Q: What does ML-r2SCAN give for Pr3ErO6 (space group R-3)?
A: The shear modulus is 51 GPa.

Q: What does ML-r2SCAN give for MgTaVCoIr2Bi3 (space group Cm)?
A: The shear modulus is 55 GPa.

Q: What does ML-r2SCAN give for Ca7NbSiGeN9 (space group P2_1/c)?
A: The shear modulus is 63 GPa.

Q: What does ML-r2SCAN give for Mg2Zn3CoIr (space group Cmmm)?
A: The shear modulus is 50 GPa.